At the ML-r2SCAN level, HfCu3Ge3Sb5 [No. 194] shows an intrinsic resistivity at 300 K of 40 micro-ohm cm.
At the ML-r²SCAN+rVV10 level, amorphous In–Sn–Al–Hf–O (15.4 at.% In, 14.7 at.% Sn, 4.8 at.% Al, 1.8 at.% Hf and 63.3 at.% O) (remark: a learned potential made the glass) shows a density of 6.5 g/cc.
At the ML-r²SCAN+D3 level, amorphous As30Ge6Si57Te7 (remark: a learned potential made the glass) shows a predicted band gap excluding tail states of 1.5 eV.
At the ML-r²SCAN+rVV10 level, Im-3m W(110) on I-42m Cu2CdSnS4(001) (remark: this method failed a lab check) shows a work of separation per unit area of 2.6 J/m2.